Surrogate-model predictions

* ZnO, complex of an In dopant on a Zn site and a Mg dopant on a Zn site: ML-estimated HSE06 hybrid DFT complex binding energy (Fermi energy at the conduction band edge, > 0 is attractive) -0.01 eV
* α-quartz SiO2, complex of a Be dopant on a Si site and a Na interstitial: ML-HSE06 hybrid DFT complex binding energy (Be_Si^0 + Na_i^1+ → (Be_Si–Na_i)^1+, > 0 is attractive) 0.67 eV
* ZrSiO4 (space group I4_1/amd, #141), complex of a C dopant on a Zr site and a vanadium interstitial: ML-HSE06 hybrid DFT complex binding energy (C_Zr^0 + vanadium_i^3+ → (C_Zr–vanadium_i)^3+, > 0 is attractive) 2.55 eV
* CuAu-I ordered InGaAs2 (space group P-4m2), vacancy of Ga next to a vacancy of In, an ordered alloy: estimated HSE06 hybrid DFT complex binding energy (neutral pair from neutral constituents, > 0 is attractive) 1.31 eV
* GaN, complex of a Se dopant on a N site and a Sr dopant on a Ga site: estimated HSE06 hybrid DFT complex binding energy (Se_N^1+ + Sr_Ga^0 → (Se_N–Sr_Ga)^1+, > 0 is attractive) 0.18 eV
* rhombohedral LaAlO3 (space group R-3c), K on La's site next to Si on Al's site: ML-HSE06 hybrid DFT complex binding energy (K_La^0 + Si_Al^1+ → (K_La–Si_Al)^1+, > 0 is attractive) 0.14 eV
* monoclinic ZrO2 (space group P2_1/c, #14), complex of a Li dopant on a Zr site and an O vacancy: ML-estimated HSE06 hybrid DFT complex binding energy (neutral pair from neutral constituents, > 0 is attractive) 6.57 eV
* alpha-quartz GeO2 (space group P3_121, #152), complex of an In dopant on a Ge site and a Si dopant on an O site: ML-HSE06 hybrid DFT complex binding energy (In_Ge^1- + Si_O^1- → (In_Ge–Si_O)^2-, > 0 is attractive) -0.27 eV